| crystal | space group | case | functional | remark | result |
|---|---|---|---|---|---|
| CaAuGa2 | No. 81 | (001) surface | ML-r²SCAN | - | work function 3.56 eV |
| Ti13B4P3 | No. 113 | - | ML-r²SCAN | without LO-TO splitting | top optical phonon 616 cm⁻¹ |
| LiZn2As2F14 | No. 31 | (010) surface | ML-r²SCAN | - | surface energy 0.14 J/m² |
| V7B | No. 225 | - | ML-r²SCAN | - | bulk modulus 198 GPa |
| ZrBi on AlGaN2(000-1) | - | - | ML-r²SCAN with HSE06 band edges | this method failed a lab check | electron barrier 1.23 eV |
| NpNiSn2GePd | Pm | - | ML-r²SCAN | - | plasma frequency 2.92 eV |
| Ba(N3)2 | P21/m | Bi on N's site | ML-r²SCAN with HSE06 band edges | further charges may be stable | transition level above valence band (0/-1) 3.18 eV |
| BaHfTe2 | No. 194 | - | ML-r²SCAN | - | energy of formation -1.16 eV per atom |
| Y4AsMo3 | No. 65 | - | ML-r²SCAN+rVV10 | - | bulk modulus 89 GPa |
| NZP-type BaZr4(PO4)6 | - | Pm replacing Ba (PmBa) | ML-r²SCAN with HSE06 band edges | further charges may be stable; 4f levels left out | transition level above valence band (+1/0) 5.36 eV |
| MgAg2SnS4 | I222 | - | ML-r²SCAN | - | electronic permittivity 5.78 |
| KTl2I3F18 | No. 123 | - | ML-r²SCAN | - | energy of formation -1.84 eV per atom |
| Tl2AgCuF8 | P-1 | - | ML-HSE06 | - | predicted band gap 0.27 eV |
| CaBe2Cd3Sb4 | No. 1 | (001) surface | ML-r²SCAN+rVV10 | - | ionization potential 4.38 eV |
| orthorhombic Ca2Si(001) covered by monoclinic TaSe3(10-1) | - | - | ML-r²SCAN+rVV10 with HSE06 band edges | this method failed a lab check | electron barrier 0.60 eV |
| AgZn2PS4 | No. 31 | Ag vacancy defect (VAg), in the growth environment that most promotes this defect | ML-r²SCAN with HSE06 band edges | further charges may be stable | formation energy with Fermi level in mid gap -0.31 eV |